Machine-learning estimates, not calculations

At the surrogate r2SCAN+rVV10 level, I4/mmm NbPd3(112) on P4/mmm FePt(101) shows a work per unit area to separate the interface into two free surfaces of 4.2 J/m². At the surrogate r2SCAN+rVV10 level, P63/mmc Sr(10-10) on P-3m1 Li2CeP2(0001) (remark: this method failed a lab check: work of separation) shows a work per unit area to separate the interface into two free surfaces of 1.3 J/m². According to surrogate r2SCAN+rVV10, NbPd3 (001) (I4/mmm)/Cu2ZnGeSe4 (101) (I-42m) (remark: this method failed a lab check: work of separation) has a work per unit area to separate the interface into two free surfaces of 2.7 J/m². According to surrogate r2SCAN+rVV10, Pd (111) (Fm-3m)/Mo (111) (Im-3m) has a work per unit area to separate the interface into two free surfaces of 4.6 J/m². According to surrogate r2SCAN+rVV10, Ti5Si4 (001) (P41212)/InGaSb2 (100) (P-4m2) [zincblende (110)] (remark: this method failed a lab check: work of separation) has a work per unit area to separate the interface into two free surfaces of 1.9 J/m². According to surrogate r2SCAN+rVV10, TaP (001) (I41md)/TaSi2 (10-10) (P6422) has a work per unit area to separate the interface into two free surfaces of 4.7 J/m². At the surrogate r2SCAN+rVV10 level, ZnS (0001)B (P63mc)/GaSe (0001) (P-6m2) shows a work per unit area to separate the interface into two free surfaces of 0.2 J/m². According to surrogate r2SCAN+rVV10, Si3N4 (11-20) (P63/m)/LiAlGe (110) (F-43m) has a work per unit area to separate the interface into two free surfaces of 2 J/m².